Output of a DFT surrogate for materials that may not exist

- MgB4 (100) (Pnma) on a SrIn2P2 (0001) (P6_3/mmc) substrate: ML-r2SCAN+rVV10 with HSE06 band edges valence band step from the substrate to the film 0.72 eV
- R-3m Sr3V2O8(0001) on P3121 GeO2(10-10): ML-r2SCAN+rVV10 with HSE06 band edges valence band step from the substrate to the film 0.47 eV
- In2Se3 (10-10) (P6_1) on an YPO4 (100) (I4_1/amd) substrate, coincidence cell 2: ML-r2SCAN+rVV10 with HSE06 band edges valence band step from the substrate to the film 2.86 eV
- NaBr (110) (Fm-3m) on an OsAl2 (001) (I4/mmm) substrate, coincidence cell 2: ML-r2SCAN+rVV10 with HSE06 band edges valence band step from the substrate to the film -3.74 eV